Formula; Space group; Theory; Remark; Result
amorphous Si57Mg43 oxynitride with 21% N; -; ML-DFT (r2SCAN); a learned potential made the glass; ε(0) 8
film of cubic NiSi2(110) on hexagonal Ta4AlC3(0001); -; ML-r²SCAN+rVV10; this method failed a lab check; interfacial work of separation 4.2 J/m²
Mn3Pd4Ag; Pmmm; ML-DFT (r2SCAN); -; plasma frequency 3.7 eV
interface between Pd5B2 and F-terminated diamond(001); -; ML-DFT (r2SCAN); -; interfacial energy -2.7 J/m²
NaCu3Sb2; R-3m; ML-DFT (r2SCAN); -; predicted band gap 0.0 eV
β-Al0.75In0.5Ga0.75O3/β-Al1.5In0.25Ga0.25O3 heterojunction on a (010) β-Al0.5Ga1.5O3 substrate; -; an ML model of a dielectric-dependent hybrid with spin–orbit coupling; this method failed a lab check; conduction band discontinuity ΔEc (positive if higher in the second layer) 1.1 eV
(0001) Cr2Se3 surface; R-3c; ML-DFT (r2SCAN); -; ionization potential 5.6 eV
amorphous Si58Mg24Al11Sr7 oxynitride with 18% N; -; ML-r²SCAN+rVV10; a learned potential made the glass; formation energy -2.7 eV atom⁻¹